Crystal, Symmetry, Method, Remark, Result
InAsF6, P42/m, ML-hybrid DFT (HSE06), -, electronic dielectric constant 2.42
F-43m ZnTe(110) on top of I-43d Bi4Si3O12(110), -, ML-r2SCAN+rVV10, this method failed a lab check, work of separation W_sep 0.43 J m⁻²